Crystal & Functional & Remark & E_c − E_F at the interface [eV] \\
\hline
Ta₂B contact on 4H-SiC(000-1) & ML-r2SCAN with HSE06 band edges & this method failed a lab check & 1.28 \\